Estimates from a network trained on simulations for real and hypothetical materials:

Q: What does ML-r2SCAN+rVV10 with HSE06 band edges give for BaMg₂Bi₂(0001) [P3̄m1] deposited on TlBiS₂(011̄2) [R3̄m], lattice match 2?
A: The band offset VBM(BaMg₂Bi₂) − VBM(TlBiS₂) is 1.00 eV.

Q: What does ML-r²SCAN give for tetragonal La₂PdIn (P4/mmm)?
A: The modulus of rigidity is 18.6 GPa.

Task: estimate the ML-r2SCAN+rVV10 result for Ga₁₈Ge₃₇Te₁₃Se₃₂ glass (remark: a learned potential made the glass).
Answer: elastic modulus 38.4 GPa

Q: What does ML-r²SCAN give for a RhSi/Cd₂SeTe(001) Schottky junction?
A: The specific interfacial energy is 1.31 J/m².

Q: What does ML-r²SCAN give for monoclinic Cu₂PPt₁₂ (C2/m)?
A: The Drude plasma frequency is 3.93 eV.

Q: What does ML-r²SCAN give for BaYO(BO3) (Ama2)?
A: The estimated band gap is 4.51 eV.

Q: What does ML-r2SCAN+rVV10 give for BaAu₂O₄(100) [I4₁/a] covered by TaN(112̄0) [P6̄2m] (remark: this method failed a lab check)?
A: The work per unit area to separate the interface into two free surfaces is 2.22 J/m².

Q: What does ML-HSE give for monoclinic Sn₂Ge₂Te₃O (C2/m)?
A: The estimated band gap is 0.32 eV.

Task: estimate the ML-GGA-PBEsol result for cubic PaMg₂In (Fm3̄m).
Answer: intrinsic resistivity at 300 K 25.1 micro-ohm cm

Task: estimate the ML-r²SCAN result for monoclinic La₂Co₂NiAs₄Rh (P2).
Answer: estimated band gap 0.00 eV

Q: What does ML-GGA-PBEsol give for the (114) surface plane of orthorhombic MgAg₅Al₂ (Immm)?
A: The γ_surf is 0.96 J/m².

Q: What does ML-r²SCAN give for monoclinic Ho₂BeGe₂ (C2/m)?
A: The ΔEf is -0.79 eV/atom.

Q: What does ML-r2SCAN+rVV10 give for Ca₃PN(110) [Pm3̄m] covered by Sn(100) [I4₁/amd] (remark: this method failed a lab check)?
A: The work per unit area to separate the interface into two free surfaces is 1.10 J/m².

Q: What does ML-r²SCAN give for the Pt–Rh exchange defect in monoclinic Mo₂Rh₄Pt₃ (C2/m) (charge: 0)?
A: The formation energy of a close antisite pair is -0.04 eV.

Q: What does ML-r²SCAN give for UCo4C (P6/mmm)?
A: The estimated band gap is 0.00 eV.

Q: What does ML-HSE give for nitrogen substituting for oxygen in trigonal GeSiO₄ (P3₁21) (remark: further charges may be stable)?
A: The E(0/−) - E_VBM is 3.54 eV.

Task: estimate the ML-r2SCAN+rVV10 result for As₁₈Te₃₅S₄₇ glass (remark: a learned potential made the glass).
Answer: elastic modulus 16.4 GPa

Q: What does ML-LDA give for the (010) surface of In2GaN3 (Cm)?
A: The ionization energy is 5.42 eV.

Q: What does ML-r2SCAN+rVV10 give for a film of Al(001) on Ta₂C(011̄1) (remark: this method failed a lab check)?
A: The reversible work per unit area to separate the interface into two free surfaces is 3.07 J/m².

Q: What does ML-r2SCAN+rVV10 give for Zr₀.₆₈K₀.₃₂O₀.₉₇₈N₀.₃₆₂ glass (remark: a learned potential made the glass)?
A: The density ρ is 4.73 g/cc.

Q: What does ML-r2SCAN+rVV10 give for the (011̄) surface plane of triclinic Ge₄Te₃SO₄ (P1)?
A: The γ_surf is 0.42 J/m².

Task: estimate the ML-r2SCAN+rVV10 result for a PtTe contact to 1L-PbI₂.
Answer: unrelaxed interfacial cleavage energy 0.22 J/m²

Q: What does ML-r2SCAN+rVV10 give for orthorhombic LiBiTe₂ (Pnma)?
A: The effective mass of electrons is 0.36 m0.

Task: estimate the ML-HSE result for the (011̄2) surface plane of trigonal Fe₂InF₉ (P3̄m1) (from the bulk band edges).
Answer: ionization energy 11.74 eV

Task: estimate the ML-r2SCAN with hybrid band edges result for a Ge channel with an a-P₀.₉In₀.₁O₂.₄ dielectric (remark: a learned potential made the glass; this method failed a lab check).
Answer: electron tunneling barrier 4.19 eV

Task: estimate the ML-r²SCAN result for orthorhombic Ca₆WAg₅ (Cmmm).
Answer: ΔEf -0.09 eV/atom

Task: estimate the ML-r²SCAN result for Ca3MgZn3CdO8 (I4/mmm) (temperature: 300).
Answer: Tr(κL)/3 of the isotopically pure material at 300 K (BTE, r2SCAN functional) 4.6 W m-1 K-1

Q: What does ML-r²SCAN give for monoclinic K₂Na₂ThO₄ (C2/m) (remark: without LO-TO splitting)?
A: The maximum zone-center phonon frequency (no LO-TO splitting) is 532 cm⁻¹.

Task: estimate the ML-r2SCAN+rVV10 result for Cs₂ZrCl₆(100) [Fm3̄m] covered by CoAl(110) [Pm3̄m] (remark: this method failed a lab check).
Answer: work per unit area to separate the interface into two free surfaces 0.16 J/m²

Task: estimate the ML-r2SCAN+rVV10 with HSE06 band edges result for nitrogen substituting for sulfur in monoclinic Ag₂In₂Se₃S (C2) (under the most favorable growth conditions for the defect) (remark: further charges may be stable).
Answer: midgap formation energy 3.39 eV

Task: estimate the ML-r²SCAN result for orthorhombic Ti₃Mn₄Si₄ (Immm).
Answer: K0 127 GPa

Task: estimate the ML-r2SCAN+rVV10 with HSE06 band edges result for the LaMg(100) [Pm3̄m]/RuTe₂(111) [Pa3̄] contact, lattice match 3 (remark: this method failed a lab check).
Answer: φBn -0.37 eV